compound & symmetry & case & functional & remark & result \\
\hline
rhombohedral Ba3YRhO6 & R-3c, No. 167 & Ba_Y + Y_Ba antisite pair, charge: 0 & ML-r2SCAN meta-GGA & - & formation energy of a close antisite pair 2.31 eV \\
NaNbSe2 & P63/mmc & at 300 K & ML-r2SCAN meta-GGA & - & isotopically pure κph 9.1 W m⁻¹ K⁻¹ \\
hexagonal Hf4OsN & P-6m2, No. 187 & - & ML-r2SCAN meta-GGA & - & G 74 GPa \\
monoclinic Gd7YNb8O32 & C2, No. 5 & - & ML-r2SCAN0 & without LO-TO splitting & highest Γ-point phonon frequency 848 cm^-1 \\
monoclinic SrLaMgTaO6 & Pc, No. 7 & zirconium on the lanthanum site, at the allowed chemical potentials that minimize its formation energy & ML-r2SCAN with HSE06 band edges & further charges may be stable & formation energy with the Fermi level at midgap 0.20 eV \\
tetragonal Na2MgH4 & I4/mmm, No. 139 & samarium on the sodium site & ML-HSE06 hybrid DFT & further charges may be stable; 4f levels left out & E(+1/0) - E_VBM 4.11 eV \\
ScS3 bilayer & - & - & ML-r2SCAN+rVV10 & this method failed a lab check & interlayer separation energy 0.339 J/m2 \\
monoclinic Al5IrSi3O15 & P21/m, No. 11 & carriers: both & ML-HSE06 with spin-orbit coupling where it matters, over all directions & - & average electron effective mass 1.25 m₀ \\